Estimates, from a fitted model

compound | ML-estimated E_g [eV]
Lu$_{0.81}$Tm$_{0.19}$VO$_4$ = 3.69
Ca$_{0.49}$Pr$_{1.51}$CoO$_4$ = 1.72
Na$_3$InO$_3$ = 3.15
PrZnAsSe = 1.20
Cd$_{0.13}$Mg$_{0.87}$Te = 3.01
CdYClO$_2$ = 4.10
Li0.85H0.15TaO3 = 4.43
AlAgSe0.1S1.9 = 3.21
Y$_{0.92}$Er$_{0.08}$NbO$_4$ = 4.68
Cu$_2$HgSn$_{0.6}$Ge$_{0.4}$S$_4$ = 1.08
Rb$_2$Cd$_2$Pd$_{0.95}$Pt$_{0.05}$Br$_8$ (space group C2/m, monoclinic) = 2.12
K5TaO5 = 3.71
Zr$_{0.7}$Hf$_{0.3}$O$_2$ = 5.13
Sr5Ca3La6Si2O21 = 5.48
Cu$_{0.75}$Tl$_{0.016}$Ag$_{0.184}$InTe$_2$ = 0.96
NaB8HO13 = 6.23
S0.86Co0.14 = 1.77
K$_{0.1}$Na$_{0.9}$N$_3$ = 5.03
Mg$_{0.94}$Co$_{0.06}$O = 4.95
Mo$_{0.9}$W$_{0.1}$O$_3$ = 2.77
CsMn$_2$H$_3$O$_6$ = 1.86
Nd$_{0.25}$Fe$_{0.75}$SrPO = 0.50
ScBr$_3$ = 3.95
Tm(AgTe)3 = 0.56